Learned estimates of DFT results for possibly hypothetical materials

Task: estimate the ML-r2SCAN result for a-HfO$_{2}$ with a crystalline Mo$_{3}$TiC$_{4}$ overlayer (remark: a learned potential made the glass; this method failed a lab check).
Answer: effective work function 4.41 eV

Q: What does ML-r2SCAN give for a-HfSiO$_{4}$ with a crystalline RuW overlayer, interfacial oxygen 4.5 nm⁻² (remark: a learned potential made the glass; this method failed a lab check)?
A: The effective work function is 4.93 eV.

Task: estimate the ML-r2SCAN result for a-HfO$_{2}$ with a crystalline ZnMoC$_{2}$ overlayer, interfacial oxygen 4.5 nm⁻² (remark: a learned potential made the glass; this method failed a lab check).
Answer: effective work function 4.20 eV

Q: What does ML-r2SCAN give for Zr3Ti on amorphous ZrO2 (remark: a learned potential made the glass; this method failed a lab check)?
A: The effective work function is 3.72 eV.

Task: estimate the ML-r2SCAN result for a-Al$_{2}$O$_{3}$ with a NbHf overlayer (remark: a learned potential made the glass; this method failed a lab check).
Answer: effective work function 3.73 eV

Task: estimate the ML-r2SCAN result for AuPd on amorphous SiO2 (remark: a learned potential made the glass; this method failed a lab check).
Answer: effective work function 4.94 eV

Task: estimate the ML-r2SCAN result for a-ZrO$_{2}$ with a largely disordered CrMo overlayer, interfacial oxygen 2 nm⁻² (remark: a learned potential made the glass; this method failed a lab check).
Answer: effective work function 3.96 eV

Task: estimate the ML-r2SCAN result for a-HfO$_{2}$ with a largely disordered Ag$_{3}$Ru overlayer (remark: a learned potential made the glass; this method failed a lab check).
Answer: effective work function 4.36 eV